Estimates for ideal, clean interfaces

the Co₂AlSi₂(011̄1) [P3̄m1]/BaO₂(001) [I4/mmm] interface was studied in estimated r2SCAN+rVV10 (remark: this method failed a lab check: work of separation), where its work of separation equals 1.88 J/m². Within estimated r2SCAN+rVV10, the Ni₂Si(001) [Pnma]/MnTiO₃(011̄2) [R3̄] interface (remark: this method failed a lab check: work of separation) is found to have a work of separation of 1.75 J/m². Within estimated r2SCAN+rVV10, Fm-3m Au(111) on F-43m GaSb(110) (remark: this method failed a lab check: work of separation) is found to have a work of separation of 1.25 J/m². Within estimated r2SCAN+rVV10, the ThNi₂(0001) [P6/mmm]/ScTe(101̄3) [P6₃/mmc] interface is found to have a work of separation of 2.88 J/m². Pm-3m HfRu(110) on Pbam Ru5Si3(110) was studied in estimated r2SCAN+rVV10, where its work of separation equals 4.48 J/m². Os(0001) bonded to zinc blende-type SiC(110) was studied in estimated r2SCAN+rVV10 (remark: this method failed its lab check), where its work of separation equals 4.11 J/m². Within estimated r2SCAN+rVV10, the SrS(100) [Fm3̄m]/Rh₂S₃(100) [Pbcn] interface is found to have a work of separation of 1.14 J/m². Within estimated r2SCAN+rVV10, Imma Ca3GeO(110) on Pnma Ca3SiO(110) is found to have a work of separation of 2.2 J/m². the RuAl₂(111) [Fddd]/BaMg₂Bi₂(101̄1) [P3̄m1] interface was studied in estimated r2SCAN+rVV10, where its work of separation equals 1.41 J/m². Within estimated r2SCAN+rVV10, the Nb₂GaC(0001) [P6₃/mmc]/Pb(100) [Fm3̄m] interface is found to have a work of separation of 2.52 J/m². P3121 IrGe4(0001) on Fm-3m Pd(111) was studied in estimated r2SCAN+rVV10, where its work of separation equals 3.38 J/m². Within estimated r2SCAN+rVV10, the RuO₂(100) [P4₂/mnm]/BeSiN₂(010) [Pna2₁] interface (remark: this method failed a lab check: work of separation) is found to have a work of separation of 1.99 J/m². the WC(101̄0) [P6̄m2]/CoF₂(101) [P4₂/mnm] interface was studied in estimated r2SCAN+rVV10 (remark: this method failed a lab check: work of separation), where its work of separation equals 0.72 J/m². Within estimated r2SCAN+rVV10, Fd-3m LaRu2(111) on Pm-3m HoRh(111) is found to have a work of separation of 3.09 J/m². Within estimated r2SCAN+rVV10, Nb(110) on WSi2(110) (molybdenum disilicide structure) (remark: this method has passed no lab check, and failed one on pairs that react) is found to have a work of separation of 4.66 J/m². the HfTe₃(001) [P2₁/m]/Pd₂Ge(101̄0) [P6̄2m] interface was studied in estimated r2SCAN+rVV10, where its work of separation equals 1.09 J/m².